To the reader: each result here is what a machine-learned model estimates the named functional would give, not a calculation or measurement. Some random noise has been added.

Evaluating the relaxed work of separation for the Ru(0001)/O-ended delafossite-type PdCoO2(0001) interface with 12.5 atoms/nm² of H (remark: not checked against measurements) with ML-r2SCAN gives 0.87 J/m².
For a layer of TiAl(101) on a substrate of Ti-ended Ti5Si3(10-11) (Mn5Si3 structure) with 1.3e15 atoms/cm² of O sandwiched between them (remark: this method has passed no lab check, and failed one on pairs that react), ML-r2SCAN+rVV10 gives the work of separation as 2.52 J/m².
Q: What is the ML-HSE06 neutral-state binding energy for rutile GeO2 with one Si atom in place of a host Ge atom sitting right next to the Cr_i defect? A: about 0.9 eV.
Entry for the Zn-on-Si substitution at the interface of Si(001) with an overlayer of YIr (remark: an idealized interface): ML-r2SCAN interface segregation energy = -1.3 eV.
Here the binding energy for a pair of adjacent defects in Si comprising F occupying one Si site and one Ni atom in place of a host Si atom (remark: all defects neutral) is given by ML-HSE06 as about 2.0 eV.
What does ML-HSE06 give for the neutral binding energy (referenced to the two isolated neutral defects, positive if pairing is favoured) of N substituting for Si as a nearest neighbour of F at an interstitial site in SiGe (F-43m)? 1.46 eV.
For Be(0001) in contact with Mo-ended rhombohedral MoB2-type MoB2(0001) across an interface containing 12.7 atoms of Mn per square nanometre (remark: this method has passed no lab check, and failed one on pairs that react), ML-r2SCAN+rVV10 gives the relaxed adhesion energy (work per area to split the interface, minimized over which surface keeps the impurity) as 4.5 J/m2.
In ML-HSE06, the binding energy (separated minus paired, all defects neutral) associated with the nearest-neighbour pair of one Te atom in place of a host O atom and a single Zr interstitial in zircon, ZrSiO4 is about 0.7 eV.
Modelling a layer of Co(0001) on a substrate of Al-ended V2AlC(0001) (211 MAX structure) with Ti at an areal density of 6.0 nm^-2 sandwiched between them (remark: this method has passed no lab check, and failed one on pairs that react) with ML-r2SCAN+rVV10, one finds that the interfacial work of separation is about 2.26 J/m2.
ML-r2SCAN predicts the interface segregation energy (lowest-energy interface site minus semiconductor bulk site) for WGe2 (MoSi2 type) on Si(110) with a single Be atom replacing Si at the interface (remark: an idealized interface) to be -1.0 eV.
The relaxed adhesion energy (work per area to split the interface, minimized over which surface keeps the impurity) obtained with ML-r2SCAN for a film of Sn(100) on CaF2(111) (fluorite structure) with F at a dose of 3.5e14 cm^-2 at the interface (remark: not checked against measurements) is 0.11 J/m².
In the case of a pair of adjacent defects in silicon comprising a substitutional La atom and a substitutional Au atom (remark: all defects neutral), the binding energy from ML-HSE06 is 2.0 eV.
